Q: What does ML-r²SCAN give for CaBi2Te4 (space group R-3m)?
A: The isotopically pure average lattice thermal conductivity at room temperature (r2SCAN, BTE) is 1.85 W/(m K).